README: all listed values are machine-learned estimates of what the stated method would give and should not be cited as calculations or measurements. Some random noise has been added.

In the surrogate HSE06 description of a single Ta interstitial and the Be_Si substitutional defect on neighbouring sites in SiGe, ordered as zinc blende (the real alloy is random), the pair binding energy (neutral charge states, negative if unbound) is 1.9 eV.
For reference, the surrogate r2SCAN+rVV10 film-substrate work of separation (including relaxation, with the impurity remaining on the surface where it is more stable) for Ta-ended Ta2B(001) (CuAl2 structure) covered first with 7.5e14 atoms/cm² of Cl and then with Nb(110) (remark: this method has passed no lab check, and failed one on pairs that react) is 0.7 J/m².
Next is the nearest-neighbour pair of a single As atom replacing Hf and Al substituting for Hf in hafnon, HfSiO4, where surrogate HSE06 puts the complex binding energy (sum of the two neutral formation energies minus that of the neutral pair) at about 4.63 eV.
For Cd at a site normally held by Si in the first coordination shell of a vacancy on the Si sublattice in SiGe, ordered as zinc blende (the real alloy is random), the pair dissociation energy (energy needed to split the neutral pair into isolated neutral defects) at the surrogate HSE06 level of theory is 1.8 eV.
With surrogate HSE06, the binding energy (neutral pair relative to its separate neutral parts, positive if bound) for an interstitial Mo atom and substitutional Ti on the C site side by side in diamond is 3.3 eV.
Q: What is the surrogate r2SCAN energy of segregation (dopant at the optimal interface site minus dopant in the semiconductor) for the Y5Ge3/Si(111) interface with one Al atom in an interstitial position (remark: an idealized interface)? A: about -2.5 eV.
Note that the surrogate HSE06 binding energy (cost of moving the two defects far apart, all species neutral) for the first-neighbour pair formed by substitutional vanadium on the Hf site and the Au_Hf substitutional defect in polar orthorhombic HfO2 is 4.57 eV.
Surrogate HSE06 | one Co atom adsorbed on the sheet adjacent to an extra Co atom on the monolayer in monolayer WSe2 | neutral binding energy (referenced to the two isolated neutral defects, positive if pairing is favoured) | 2.35 eV
The surrogate r2SCAN prediction for the segregation energy (minimum dopant energy over interface sites minus its energy within the semiconductor) of substitutional Al sitting between the Zr2Si film and the Si(111) surface (remark: an idealized interface) is about -1.2 eV.
Applied to a single Cl interstitial paired with the Co_Si substitutional defect at nearest-neighbour distance in Si (Fd-3m), surrogate HSE06 gives the pair binding energy (energy of the isolated neutral defects minus that of the neutral pair) as 1.14 eV.
In the surrogate r2SCAN+rVV10 description of Pt(001)/Fe2P-type Pd2Si(11-21) with Zr at a coverage of 1/3 ML between film and substrate (remark: this method has passed no lab check, and failed one on pairs that react), the relaxed separation work (lower of the values for leaving the impurity on the film or on the substrate) is 3.28 J/m².
We consider a film of Au(111) on MoN-ended MoN(11-20) (δ-MoN structure) with 8.1 atoms/nm² of O at the interface (remark: not checked against measurements), for which the surrogate r2SCAN relaxed interfacial work of separation is about 0.0 J/m2.
This section concerns an extra H atom between lattice sites at an interface site in the La3In/SiGe(110) stack (remark: an idealized interface), whose solute segregation energy (energy with the dopant at its preferred interface site less that with it in the semiconductor) in surrogate r2SCAN is about -1.5 eV.
